{"formula": "amorphous Nb1O1.82N0.45 on monolayer WSe2", "xc": "ML-r2SCAN with hybrid band edges", "remark": "a learned potential made the glass; this method failed a lab check", "electron injection barrier [eV]": -0.64}
{"formula": "Sr2Mn2CrO8", "sg": "P6_3mc, No. 186", "xc": "ML-r2SCAN+U", "direction-averaged coefficient of linear thermal expansion (CLTE) at 300 K [10⁻⁶/K]": 9.4}
{"formula": "amorphous hafnium calcium tantalum oxide (Hf0.83Ca0.13Ta0.04O1.89)", "xc": "ML-r2SCAN with HSE06's shift", "remark": "a learned potential made the glass; this method failed a lab check", "predicted Tauc band gap [eV]": 5.37}
{"formula": "La12Ga4As3P", "sg": "P-1, No. 2", "xc": "ML-DFT (r2SCAN)", "electrical resistivity at 300 K [micro-ohm cm]": 270}
{"formula": "1L-ZrSe2 contacted by TiC(100)", "xc": "ML-r2SCAN+rVV10", "rigid work of separation [J/m2]": 0.54}
{"formula": "CuInO2(11-20) with a La2BiO2(103) overlayer", "xc": "ML-r2SCAN+rVV10", "remark": "this method failed a lab check", "work per unit area to separate the interface into two free surfaces [J/m2]": 1.44}
{"formula": "PrSiC6", "sg": "P2_1/c, No. 14", "xc": "ML-DFT (r2SCAN)", "remark": "4f levels left out", "predicted band gap [eV]": 0.00}
{"formula": "Gd2O2Se", "sg": "R3", "xc": "ML-DFT (r2SCAN)", "high-frequency dielectric constant": 5.38}
{"formula": "TiCu2Al on CdZnTe2(001)", "xc": "ML-DFT (r2SCAN)", "interfacial energy γ [J/m2]": 0.87}
{"formula": "Ag(001)–orthorhombic perovskite-structured NaTaO3(120) interface", "xc": "ML-r2SCAN+rVV10 with HSE06 band edges", "electron injection barrier [eV]": 0.04}
{"formula": "a-S-Sr-Te (25 at.% Sr and 7 at.% Te, balance S)", "xc": "ML-DFT (r2SCAN)", "remark": "a learned potential made the glass", "εs": 12.3}
{"formula": "La6SbP4", "sg": "Cmcm, No. 63", "xc": "ML-r2SCAN+rVV10", "ΔEf [eV atom⁻¹]": -1.66}
{"formula": "IrHf3Si4", "sg": "Pm", "xc": "ML-DFT (r2SCAN)", "bulk elastic modulus [GPa]": 172}
{"formula": "monolayer WS2 on TiSe2", "xc": "ML-r2SCAN+rVV10", "rigid work of separation [J/m2]": 0.28}
{"formula": "Cr4Ir7Ga3", "sg": "R-3m, No. 166", "case": "(11-23) surface plane", "xc": "ML-DFT (r2SCAN)", "γ_surf [J/m2]": 2.28}
{"formula": "P31c Si3N4(10-10) on P43212 SiO2(100)", "xc": "ML-r2SCAN+rVV10", "remark": "this method failed a lab check", "work per unit area to separate the interface into two free surfaces [J/m2]": 3.65}
{"formula": "Ni5SiSb", "sg": "P4/mmm, No. 123", "case": "(0 0 1) surface plane", "xc": "ML-DFT (r2SCAN)", "adsorption energy of CH3 calculated with the r²SCAN functional [eV]": 0.42}
{"formula": "Fm-3m SrCl2(111) on P21/c TaON(11-1)", "xc": "ML-r2SCAN+rVV10", "remark": "this method failed a lab check", "work per unit area to separate the interface into two free surfaces [J/m2]": 0.66}
{"formula": "ordered Mg0.5Hg0.5O", "sg": "R-3m, No. 166", "xc": "ML-HSEsol", "low-frequency dielectric constant": 7.6}
{"formula": "Sc2VB4N", "sg": "R-3m", "xc": "ML-r2SCAN+rVV10", "G [GPa]": 220}
{"formula": "Y2O2(O2)", "sg": "C2/m, No. 12", "xc": "ML-DFT (r2SCAN)", "low-frequency dielectric constant": 11.5}
{"formula": "ZnSnP2", "sg": "I-42d, No. 122", "case": "Mn on the Sn site", "xc": "ML-r2SCAN with HSE06 band edges", "remark": "further charges may be stable", "acceptor ionization energy (0/-1) [eV]": 0.44}
{"formula": "1L-InSe contacted by ZrC(100)", "xc": "ML-r2SCAN+rVV10", "rigid work of separation [J/m2]": 0.48}
{"formula": "AlSbSe3", "sg": "P21/m", "case": "Zr on Al's site", "xc": "ML-r2SCAN+rVV10 with HSE06 band edges", "remark": "further charges may be stable", "acceptor ionization energy (0/-1) [eV]": 1.06}
{"formula": "BaRaMn2O8", "sg": "Imm2", "xc": "ML-DFT (r2SCAN)", "electrical resistivity at 300 K [micro-ohm cm]": 112}
{"formula": "MgAg3Al", "sg": "P21/c", "xc": "ML-r2SCAN, quasi-harmonic to first order", "r²SCAN orientation-averaged coefficient of linear thermal expansion at 300 K [10⁻⁶/K]": 19.6}
{"formula": "SrYAgTe2S", "sg": "Cmcm", "xc": "ML-r2SCAN+rVV10", "predicted band gap [eV]": 1.13}
{"formula": "Ru3Pt2", "sg": "P4/nmm", "case": "(210) surface", "xc": "ML-RPBE", "Ead of O using RPBE [eV]": 0.01}
{"formula": "WSe2(0001)/BaTe(100) heterostructure", "xc": "ML-r2SCAN+rVV10 with HSE06 band edges", "hole barrier from WSe2 into BaTe [eV]": -0.38}
{"formula": "Ta4IrC3", "sg": "P6_3/mmc, No. 194", "xc": "ML-DFT (r2SCAN)", "electrical resistivity at 300 K [micro-ohm cm]": 45.8}
{"formula": "Mo3O3Br", "sg": "R-3, No. 148", "xc": "ML-r2SCAN+rVV10", "bulk elastic modulus [GPa]": 83}
{"formula": "AgNbO3/CaSn0.5Ge0.5O3 on SrTiO3(001)", "xc": "an ML model of a dielectric-dependent hybrid + spin-orbit coupling", "remark": "this method failed a lab check", "hole barrier from AgNbO3 into CaSn0.5Ge0.5O3 [eV]": 1.47}